# Neural-network predictions for materials that may not exist (not simulated directly)

With ML-HSE06, we obtain for orthorhombic Ac₂BeCs₂Se₉Zn₄ (Cmc2₁) an estimated band gap E_g of 2.61 eV.